Estimated by a model fitted to DFT

{"formula": "diamond-cubic Ge", "case": "tellurium–nitrogen complex (Te_Ge–N_Ge)", "xc": "surrogate HSE06", "pairing energy (energy released on pairing) for E_F at midgap [eV]": 1.76}
{"formula": "Si-I", "case": "nickel–cobalt complex (Ni_i–Co_i)", "xc": "ML-estimated HSE06", "pairing energy (energy released on pairing) for neutral pair from neutral constituents [eV]": 0.18}